Estimates from a network trained on simulations for possibly hypothetical materials:

Within ML-r2SCAN, the (001) surface of CaSeO4 in Cmce is found to have a mean in-plane tensile surface stress of 0.87 N/m.
Within ML-r2SCAN, the cubic Nb₃Ga₂N(110) surface in P4₁32 is found to have a mean in-plane tensile surface stress of 1.71 N/m.
Within ML-r2SCAN, the orthorhombic Bi₂CuSnSe₅(010) surface in Cmc2₁ is found to have a mean in-plane tensile surface stress of 0.23 N/m.
Within ML-r²SCAN+rVV10, the rhombohedral SiGe₂As₃Se₉(011̄2) surface in R3̄ is found to have a mean in-plane tensile surface stress of 0.25 N/m.
The (010) face of triclinic La₂SiO₄(CN₂) in P1̄ was studied in ML-r2SCAN, where its mean in-plane tensile surface stress equals 1.32 N/m.
Within ML-r2SCAN, the (11-1) surface of Pd5B in C2/m is found to have a mean in-plane tensile surface stress of 1.60 N/m.
Within ML-r²SCAN+rVV10, the (100) surface of SrS in P212121 is found to have a mean in-plane tensile surface stress of 0.42 N/m.
Within ML-r2SCAN, the cubic AlPd₂Zn(110) surface in Fm3̄m is found to have a mean in-plane tensile surface stress of 2.79 N/m.
the orthorhombic CrRuB₃(010) surface in Cmcm was studied in ML-r2SCAN, where its mean in-plane tensile surface stress equals 2.93 N/m.
the rhombohedral Ca₂PdSn₃(112̄0) surface in R3̄ was studied in ML-r2SCAN, where its mean in-plane tensile surface stress equals 0.70 N/m.
Within ML-r²SCAN+rVV10, the triclinic SnTe(232) surface in P1 is found to have a mean in-plane tensile surface stress of 0.16 N/m.
the triclinic BaAg₂HgV₂O₈(010) surface in P1̄ was studied in ML-r2SCAN, where its mean in-plane tensile surface stress equals 0.44 N/m.